Surrogate-model predictions:

At the ML-r2SCAN level, V(Pb)× in PbRu₃O₈ (Immm) (Pb-rich growth conditions) shows a formation energy E_f of 3.25 eV.
At the ML-HSE06 level, Zn vacancy in MgZn2Cl6 (Pmmn) (remark: further charges may be stable) shows a (1+/0) level relative to the valence band maximum of 0.74 eV.